These calculated values have been blurred a little, so none is exact

Q: What does approximate HSE give for the C_Si-As_Si associate in diamond cubic elemental silicon in Fd-3m, cubic?
A: The pair binding energy ((As_Si–C_Si)′ formed from As_Si^{•} + C_Si^{×} + 2 e⁻, positive if bound) is -0.35 eV.

Q: What does approximate HSE give for N on O's site next to S on O's site in alpha-quartz SiO2 in P3221?
A: The pair binding energy (neutral defects, positive if bound) is -0.2 eV.

Q: What does approximate HSE give for Ge on Ga's site next to Ge on Ga's site in wurtzite GaN in P63mc?
A: The pair binding energy (neutral defects, positive if bound) is -0.73 eV.

Task: estimate the approximate HSE result for the C_i-As_Si associate in 4H-carborundum.
Answer: pair binding energy ((As_Si–C_i)^{•} formed from As_Si^{•} + C_i^{×}, positive if bound) -0.19 eV

Task: estimate the approximate HSE result for the V_Hf-Ti_Hf associate in monoclinic hafnium(IV) oxide in P2_1/c, monoclinic (remark: the host may rearrange around Ti_Hf–v_Hf(-1); Ti_Hf–v_Hf can rearrange into a lower defect; the host may rearrange around v_Hf(-1)).
Answer: pair binding energy ((Ti_Hf–V_Hf)′ formed from Ti_Hf^{×} + V_Hf′, positive if bound) 0.3 eV

Q: What does approximate HSE give for the V_O-W_Hf associate in monoclinic ordered Hf0.5Zr0.5O2 in Pc, monoclinic (ordered arrangement of the alloy atoms)?
A: The pair binding energy ((W_Hf–V_O)^{×} formed from W_Hf^{×} + V_O^{×}, positive if bound) is 0.68 eV.

Task: estimate the approximate HSE result for the Sn_In-P_In associate in cubic indium monophosphide in F-43m, cubic.
Answer: pair binding energy (Fermi energy at mid-gap, positive if bound) -0.35 eV

Q: What does approximate HSE give for the V_Ge-Si_Ge associate in rutile germanium(IV) oxide in P4_2/mnm, tetragonal (remark: Si_Ge–v_Ge(+2) can rearrange into a lower defect; Si_Ge–v_Ge can rearrange into a lower defect; v_Ge(0) can rearrange into a lower defect; the host may rearrange around v_Ge(0); v_Ge can rearrange into a lower defect)?
A: The pair binding energy ((Si_Ge–V_Ge)^{••} formed from Si_Ge^{×} + V_Ge^{×} + 2 h⁺, positive if bound) is 0.18 eV.

Task: estimate the approximate HSE result for In on Ge's site next to N on Ge's site in diamond-cubic Ge in Fd-3m.
Answer: pair binding energy (neutral defects, positive if bound) 1.9 eV

Task: estimate the approximate HSE result for the Zr_La-Y_La associate in hexagonal lanthanum sesquioxide in P-3m1, trigonal.
Answer: pair binding energy ((Y_La–Zr_La)′ formed from Y_La^{×} + Zr_La′, positive if bound) 0.1 eV

Task: estimate the approximate HSE result for Zr on Al's site next to interstitial H in α-Al2O3 in R-3c.
Answer: pair binding energy (Fermi energy at the conduction band edge, positive if bound) 1.2 eV

Q: What does approximate HSE give for the H_i-N_B associate in hexagonal boron nitride (remark: some electrons of N_B–H_i(-3) may be the host's own; N_B–H_i(-3) may not be converged; the host may rearrange around N_B(-1))?
A: The pair binding energy ((N_B–H_i)′′′ formed from N_B′ + H_i′ + e⁻, positive if bound) is 3.12 eV.